Machine-learning estimates, not calculations

monoclinic HfO2 (space group P21/c), complex of the Fe interstitial and an interstitial C atom at nearest-neighbour separation / surrogate HSE06 / binding energy (positive if they attract) (C_i(+4) + Fe_i(+1) → C_i–Fe_i(+5)): -0.72 eV
sphalerite ZnTe, Mg at a site normally held by Zn adjacent to the Te vacancy / ML-HSE06 / pair binding energy at total charge +2: 0.15 eV
monoclinic Ga2O3, Si_O substitutional defect in the first coordination shell of In at a site normally held by Ga / surrogate HSE06 / binding energy (positive if they attract) (In_Ga(0) + Si_O(0) → In_Ga–Si_O(0)): -0.02 eV
silicon, complex of silver replacing a silicon atom and silver replacing a silicon atom / surrogate HSE06 / charge-conserving binding energy for Ag_Si(-1) + Ag_Si(0) → Ag_Si–Ag_Si(-1): 1.82 eV